ML-r²SCAN predicts that CrEr2Se in Cmcm, no. 63 has a tensile modulus of 110 GPa. ML-r²SCAN predicts that Au3CuSr4 in Pmm2, no. 25 has a N(EF) including spin-orbit coupling of 0.58 per eV per atom. ML-r2SCAN with HSE06 band edges gives a Ta_Sr center in N2SiSr in P21/c, no. 14 (remark: further charges may be stable) a (1+/0) level's depth below the conduction band minimum of 1.4 eV. ML-r2SCAN+rVV10 predicts that CsGe6Ta24Te24 in P-62m, no. 189 has a total magnetic moment per atom of 0.00 μB per atom. ML-r²SCAN predicts that Ge5HfP4Pd2Zn in P-3m1, no. 164 has an imaginary part of the relative permittivity at 633 nm of 15. ML-r²SCAN gives InPdSr2 in P4/mmm, no. 123 a SOC-corrected formation energy of -0.5 eV atom⁻¹. ML-r²SCAN predicts that CuPd5 in C2/m, no. 12 has a colour parameter L* of 86. ML-r²SCAN gives Nb14RuTi in P-4m2, no. 115 a −ε′/ε″ (633 nm) of 0.3.